Estimates from a network trained on simulations for possibly hypothetical materials (not simulated directly).

At the ML-DFT (r2SCAN) level, Sc(10-11) [P63/mmc] shows an electron work function of 3.38 eV.

At the ML-RPBE level, the (010) surface of Y3Ir2Si3 [Cmcm] shows a ΔE_CO* (RPBE) of -1.37 eV.

According to an ML model of a learned potential, glassy Si0.96Ta0.04O1.57N0.3 has a density of 2.62 g cm⁻³.

At the ML-r2SCAN with HSE06 band edges level, Ti3Pt on top of AlGaAs2 (110) (remark: this method failed a lab check) shows a ΦBn of 0.70 eV.

At the ML-DFT (r2SCAN) level, the (11-20) face of Y-Mg-Ir-Cu compound Y3Mg3Ir2Cu [P-62m] shows a surface energy of 1.18 J/m².

According to ML-r2SCAN+rVV10, yttrium copper tin telluride (YCuSnTe3) [Pnma] (temperature: 300) has a r2SCAN-BTE orientationally averaged lattice thermal conductivity at 300 K in the isotopically pure limit of 0.59 W m-1 K-1.

According to ML-DFT (r2SCAN), NdBiCu2O2Se2 [P4mm] has a static relative permittivity of 45.4.

According to ML-DFT (r2SCAN), HfN on Si(001), with segregated P has an interfacial energy of 1.11 J/m².